- amorphous Si–Bi–P–O (22.1 at.% Si, 8.2 at.% Bi, 3.7 at.% P and 65.9 at.% O): ML-r2SCAN+rVV10 (remark: a learned potential made the glass) E-modulus 54 GPa
- amorphous Ga13Si13Se74: ML-r2SCAN+rVV10 (remark: a learned potential made the glass) E_form -0.31 eV atom⁻¹